Estimated by a model fitted to DFT

- 4H-carborundum in P6_3mc, Cl_C-Cl_i: ML-estimated HSE06 hybrid DFT (remark: shallow levels aren't counted) transition level ε(+2/+4) measured down from the CBM 2.56 eV
- β-trisilicon tetranitride in P6_3/m, Re on the Si site complexed with interstitial vanadium: ML-estimated HSE06 hybrid DFT (remark: shallow levels aren't counted) transition level ε(0/+1) measured down from the CBM 2.8 eV
- cubic scandium sesquioxide in Ia-3, B_Sc-Cl_O: surrogate HSE06 hybrid DFT (remark: shallow levels aren't counted) transition level ε(-1/0) measured down from the CBM 0.68 eV
- monoclinic hafnium(IV) oxide, Ni_Hf-Sr_Hf: ML-estimated HSE06 hybrid DFT (remark: shallow levels aren't counted) transition level ε(-1/0) measured down from the CBM 4.38 eV
- bixbyite In2O3 in Ia-3, vacancy of In next to a vacancy of In: ML-predicted HSE06 hybrid DFT (remark: shallow levels aren't counted) transition level ε(+1/+2) measured down from the CBM 2.01 eV
- monoclinic ZrO2 in P21/c, Nb on Zr's site next to interstitial Be: surrogate HSE06 hybrid DFT (remark: shallow levels aren't counted) transition level ε(-1/+1) measured down from the CBM 0.61 eV
- wurtzite aluminium nitride in P6_3mc, Sr_Al-Zn_Al: surrogate HSE06 hybrid DFT (remark: shallow levels aren't counted) transition level ε(-1/0) measured down from the CBM 4.46 eV
- zinc-blende ZnS in F-43m, La on Zn's site next to interstitial Fe: estimated HSE06 hybrid DFT (remark: shallow levels aren't counted) transition level ε(+1/+2) measured down from the CBM 1.69 eV
- rock-salt magnesium monoxide, F_O-Ge_Mg: estimated HSE06 hybrid DFT (remark: shallow levels aren't counted) transition level ε(+1/+3) measured down from the CBM 3.02 eV
- diamond-cubic germanium, substitutional Ni complexed with substitutional vanadium: estimated HSE06 hybrid DFT (remark: shallow levels aren't counted) transition level ε(-1/+1) measured down from the CBM 0.62 eV
- HfZrO4 in Pc, Al on Zr's site next to a vacancy of O, an ordered alloy: ML-HSE06 hybrid DFT (remark: shallow levels aren't counted) transition level ε(0/+1) measured down from the CBM 1.36 eV
- hafnium(IV) silicate (HfSiO4) in I4_1/amd, C_Hf-V_Hf: ML-HSE06 hybrid DFT (remark: shallow levels aren't counted) transition level ε(0/+1) measured down from the CBM 6.35 eV
- beta-Ga2O3 in C2/m, Mn on Ga's site next to Si on O's site: ML-HSE06 hybrid DFT (remark: shallow levels aren't counted) transition level ε(-1/0) measured down from the CBM 1.01 eV
- θ-aluminum(III) oxide, Sb_Al-Se_O: surrogate HSE06 hybrid DFT (remark: shallow levels aren't counted) transition level ε(0/+2) measured down from the CBM 2.83 eV
- h-BN in P63/mmc, Zn on B's site next to a vacancy of B: ML-predicted HSE06 hybrid DFT (remark: shallow levels aren't counted) transition level ε(-1/0) measured down from the CBM 3.31 eV
- 2H-MoS2 in P63/mmc, Zr on Mo's site next to a vacancy of Mo: ML-estimated HSE06 hybrid DFT (remark: shallow levels aren't counted) transition level ε(-2/-1) measured down from the CBM 1.12 eV
- alpha-quartz SiO2 in P3221, Be on Si's site next to Ge on Si's site: estimated HSE06 hybrid DFT (remark: shallow levels aren't counted) transition level ε(-1/0) measured down from the CBM 5.63 eV
- wurtzite gallium mononitride in P6_3mc, Cl_N-Sc_Ga: ML-HSE06 hybrid DFT (remark: shallow levels aren't counted) transition level ε(0/+2) measured down from the CBM 0.19 eV